# Learned estimates of DFT results for materials that may not exist (not first-principles results)

Task: estimate the ML-r²SCAN result for amorphous Al₀.₆La₀.₂₈Mg₀.₀₇K₀.₀₅O₁.₄₁₅ (remark: a learned potential made the glass).
Answer: DC dielectric constant 13.0